Learned estimates of DFT results for known or invented materials

Within ML-r²SCAN+rVV10, Bi$_{4}$SiTe$_{7}$ [P$\bar{3}$m1] (at a temperature of 300 K) is found to have a heat-capacity-weighted anharmonic linewidth (% of frequency) of 3.4.
Zn$_{2}$Zr$_{8}$Ge [Cmmm] was studied in ML-r2SCAN, where its solar absorptance of an opaque sample equals 39 %.